Surrogate-model predictions

## I4/mcm SrS2(112) on I-42m Cu2ZnSiTe4(110)
estimated r2SCAN+rVV10 results
work of separation (WoS): 0.89 J/m2